# A fitted model's guesses for materials that may not exist

[ML-r2SCAN+rVV10] Im-3m Nb(111) on P63/mmc BaAgP(10-10) (remark: this method failed a lab check): work of separation = 2.20 J m-2
[ML-r2SCAN+rVV10] film of platinum manganese (001) on lanthanum monoselenide (100) (remark: this method failed a lab check): work of separation = 2.34 J m-2
[ML-r2SCAN+rVV10] film of KYS2 (10-14) on CaZnF4 (001) (remark: this method failed a lab check): work of separation = 0.94 J m-2
[ML-r2SCAN+rVV10] Ccce AuSn4(010) on I41/amd GdVO4(110) (remark: this method failed a lab check): work of separation = 0.42 J m-2